These calculated values have been blurred a little, so none is exact

We ran approximate HSE06 on N at a site normally held by O with La at a site normally held by Hf as its nearest neighbour in monoclinic HfO2 (remark: La_Hf–N_O(0) has rearranged away from the named sites; the host may rearrange around La_Hf–N_O(0)) and found that its binding energy of the 0 complex is 0.7 eV.
When the first-neighbour pair formed by S substituting for C and interstitial F in 4H-SiC is calculated with approximate HSE06, the binding energy of the +1 complex is 1.44 eV.
We ran approximate HSE06 on the N_O-S_O complex in beta-Ga2O3 (C2/m) and found that its fixed-charge binding energy for N_O(+1) + S_O(0) → N_O–S_O(+1) is 1.94 eV.
We ran approximate HSE06 on a complex of a Sb_Si substitution and Te substituting for Si in silicon and found that its binding energy (positive if they attract) (Sb_Si(+1) + Te_Si(0) + e⁻ → Sb_Si–Te_Si(0)) is 0.52 eV.
When Ga on Al's site next to Ge on Al's site in corundum (Al2O3) is calculated with approximate HSE06, the E_B (neutral) is 0.29 eV.
When Mn on Ga's site next to a vacancy of N in wurtzite GaN (P63mc) is calculated with approximate HSE06, the reaction energy gain for Mn_Ga(+2) + v_N(+1) → Mn_Ga–v_N(+3) is -0.21 eV.